Surrogate-model predictions for real and hypothetical materials.

compound, symmetry, system, functional, remark, (0/-1) thermodynamic transition level above the valence band edge [eV]
tetragonal BeGa4P4S, "P42/mcm, no. 132", Mg_P, ML-DD-RSH-CAM, further charges may be stable, 1.0
triclinic NaPr(SeO4)2, "P-1, no. 2", N_O, ML-DFT-HSE06, further charges may be stable; 4f levels left out, 3.4
tetragonal AgGa3As2Se2, "P-4m2, no. 115", Si_Ga, ML-DFT-HSE06, further charges may be stable, 1.3
monoclinic Si2OS3, "Cm, no. 8", V_S, ML-DFT-HSE06, further charges may be stable, 4.2
tetragonal BaMgBiF, "P4/nmm, no. 129", Sc_Mg, ML-r2SCAN+rVV10 with HSE06 band edges, further charges may be stable, 1.6
tetragonal Ti2Ni2AlBi, "I-42d, no. 122", V_Ti, ML-r2SCAN with HSE06 band edges, further charges may be stable, 0.3
hexagonal SrZrN2, "P-6m2, no. 187", Fe_Zr, ML-r2SCAN with HSE06 band edges, further charges may be stable, 0.8
Ag8TaNb7O24, R3, Cr on Nb's site, ML-r2SCAN with HSE06 band edges, further charges may be stable, 1.5
tetragonal LaCuOSe, "P4/nmm, no. 129", F_Se, ML-r2SCAN with HSE06 band edges, further charges may be stable, 1.2
orthorhombic BaSO4, "Pnma, no. 62", N_O, ML-DD-RSH-CAM, further charges may be stable, 4.7
monoclinic SrCuSbOSe2, "P21/m, no. 11", N_Se, ML-r2SCAN with HSE06 band edges, further charges may be stable, 0.1
tetragonal BaTe3, "P-421m, no. 113", N_Te, ML-DD-RSH-CAM, further charges may be stable, 0.7
orthorhombic SrCaSi, "Pnma, no. 62", Si_i, ML-r2SCAN with HSE06 band edges, further charges may be stable, 0.7
tetragonal BiTaO4, "I41/a, no. 88", Ta_i, ML-DD-RSH-CAM, further charges may be stable, 4.3
monoclinic Y21Sc3Ag24Sb28As4, "C2, no. 5", V_Y, ML-r2SCAN with HSE06 band edges, further charges may be stable, 0.0
tetragonal SrTc3Pb2F18, "I-42m, no. 121", O_F, ML-r2SCAN with HSE06 band edges, further charges may be stable, 1.7
orthorhombic Mn2AlVF8, "Cmmm, no. 65", O_F, ML-r2SCAN with HSE06 band edges, further charges may be stable, 1.6
monoclinic SiPOF5, "P21/m, no. 11", V_F, ML-DD-RSH-CAM, further charges may be stable, 7.3
AgAuGa2S4, I-42m, S vacancy, ML-r2SCAN with HSE06 band edges, further charges may be stable, 1.0
tetragonal Mg2MnGe2O7, "P-421m, no. 113", Cu_Ge, ML-r2SCAN with HSE06 band edges, further charges may be stable, 2.0
rhombohedral GaAlO3, "R32, no. 155", Mg_Ga, ML-DFT-HSE06, further charges may be stable, 0.7
trigonal CrGa13Bi2O23, "P312, no. 149", Al_Cr, ML-DFT-HSE06, further charges may be stable, 1.4
cubic ScPtSb, "F-43m, no. 216", C_Sb, ML-r2SCAN with HSE06 band edges, further charges may be stable, 0.0
orthorhombic NaLiCdTe2, "Cmc21, no. 36", Li_Na, ML-r2SCAN+rVV10 with HSE06 band edges, further charges may be stable, 2.2